Predictions of a model fitted to DFT for known or invented materials

| Compound | Theory | Remark | Metal gate effective work function [eV] |
|---|---|---|---|
| a-HfO2 covered by crystalline Mo3WC4 | ML-r²SCAN | a learned potential made the glass; this method failed a lab check | 4.32 |
| a-Al2O3 covered by Mo3Be | ML-r²SCAN | a learned potential made the glass; this method failed a lab check | 3.99 |
| crystalline AuNb on amorphous HfSiO4 with 7 O/nm² between them | ML-r²SCAN | a learned potential made the glass; this method failed a lab check | 5.01 |
| AgV on amorphous HfO2 | ML-r²SCAN | a learned potential made the glass; this method failed a lab check | 3.84 |
| a-Al2O3 covered by V3Pd | ML-r²SCAN | a learned potential made the glass; this method failed a lab check | 4.14 |
| a-Al2O3 covered by crystalline Ni3Si, interfacial oxygen 4.5 nm⁻² | ML-r²SCAN | a learned potential made the glass; this method failed a lab check | 5.44 |
| a-Al2O3 covered by crystalline Ta3MoN4, interfacial oxygen 7 nm⁻² | ML-r²SCAN | a learned potential made the glass; this method failed a lab check | 5.76 |
| largely disordered CrRu on amorphous HfO2 | ML-r²SCAN | a learned potential made the glass; this method failed a lab check | 4.22 |
| a-SiO2 covered by crystalline ScRe | ML-r²SCAN | a learned potential made the glass; this method failed a lab check | 3.42 |
| a-ZrO2 covered by crystalline HfZrN2 | ML-r²SCAN | a learned potential made the glass; this method failed a lab check | 3.63 |
| a-ZrO2 covered by Ni3Mg | ML-r²SCAN | a learned potential made the glass; this method failed a lab check | 3.87 |
| a-HfO2 covered by La3Co | ML-r²SCAN | a learned potential made the glass; this method failed a lab check | 3.29 |
| a-SiO2 covered by largely disordered PtTl | ML-r²SCAN | a learned potential made the glass; this method failed a lab check | 3.89 |
| BaCu on amorphous Al2O3 with 2 O/nm² between them | ML-r²SCAN | a learned potential made the glass; this method failed a lab check | 3.20 |
| a-ZrO2 covered by largely disordered Mg3Mo, interfacial oxygen 4.5 nm⁻² | ML-r²SCAN | a learned potential made the glass; this method failed a lab check | 3.48 |
| BePt on amorphous ZrO2 | ML-r²SCAN | a learned potential made the glass; this method failed a lab check | 4.16 |
| a-ZrO2 covered by crystalline RuTc, interfacial oxygen 4.5 nm⁻² | ML-r²SCAN | a learned potential made the glass; this method failed a lab check | 4.71 |
| crystalline VZrN2 on amorphous ZrO2 with 4.5 O/nm² between them | ML-r²SCAN | a learned potential made the glass; this method failed a lab check | 4.44 |
| a-HfSiO4 covered by crystalline Ti3ZrC4, interfacial oxygen 4.5 nm⁻² | ML-r²SCAN | a learned potential made the glass; this method failed a lab check | 3.86 |
| a-HfSiO4 covered by Hf3Ca, interfacial oxygen 2 nm⁻² | ML-r²SCAN | a learned potential made the glass; this method failed a lab check | 3.71 |
| a-Al2O3 covered by crystalline Ta3MoN4 | ML-r²SCAN | a learned potential made the glass; this method failed a lab check | 5.09 |
| a-Al2O3 covered by crystalline BeCr | ML-r²SCAN | a learned potential made the glass; this method failed a lab check | 4.10 |
| a-Al2O3 covered by LuZr | ML-r²SCAN | a learned potential made the glass; this method failed a lab check | 3.46 |
| OsSi on amorphous HfSiO4 | ML-r²SCAN | a learned potential made the glass; this method failed a lab check | 4.46 |
| CdV on amorphous HfO2 | ML-r²SCAN | a learned potential made the glass; this method failed a lab check | 3.72 |
| a-HfO2 covered by Al3Sr | ML-r²SCAN | a learned potential made the glass; this method failed a lab check | 3.28 |
| Lu3Ta on amorphous HfO2 | ML-r²SCAN | a learned potential made the glass; this method failed a lab check | 3.31 |
| a-Al2O3 covered by Os3Al | ML-r²SCAN | a learned potential made the glass; this method failed a lab check | 4.23 |
| crystalline ZrRuC2 on amorphous HfO2 | ML-r²SCAN | a learned potential made the glass; this method failed a lab check | 4.27 |
| a-Al2O3 covered by crystalline Si3Tc, interfacial oxygen 2 nm⁻² | ML-r²SCAN | a learned potential made the glass; this method failed a lab check | 4.18 |
| a-Al2O3 covered by AgSn | ML-r²SCAN | a learned potential made the glass; this method failed a lab check | 4.20 |
| NbHf on amorphous SiO2 | ML-r²SCAN | a learned potential made the glass; this method failed a lab check | 3.80 |